Estimates, from a fitted model

Columns: ML-estimated zero-frequency dielectric constant; ML-estimated rigidity modulus [GPa]; ML-estimated formation enthalpy per atom [eV per atom]
Ba1.4Sr0.6TbNbCe0.018O6.036 is 38 70 -3.4
DyTiNbO6 is 27 71 -3.4
Ca3NiO4 is 12 78 -2.7
Mg0.47Mn1.53SiO4 is 10 57 -2.7
PbTi0.35Hf0.65O3 is 220 48 -2.6
B0.06Si0.94Ge is 14 58 0.00
Ba2NiGe2O7 is 9 37 -2.4
TiRe3O8 is 29 110 -2.0
Sr3SmNb3O12 is 35 62 -3.3
Cr2K14N8S is 10 12 -0.42
Cs2NaTbB2O6 is 10 27 -2.8
P6_3cm Sr3HoFe3O9 is 19 58 -2.7
TiS0.06O1.94 is 52 80 -3.2
P-31c YCrTeO6 is 12 78 -2.4
CsInW2O8 is 6.7 18 -2.2
Ru2N2O is 18 90 -0.18
Eu5As2BrO12 is 12 45 -2.8
ZnIr2PdO6 is 14 57 -1.0
Cd3CaSb2O9 is 15 61 -1.9
Rb2Na2GeO4 is 8 20 -1.9
Gd4TiS4O4 is 28 48 -3.0
Ba2CdO4 is 19 34 -2.1
K2MgV4O12 is 9 27 -2.5
La2Li0.27Cu0.73O4 is 22 60 -3.0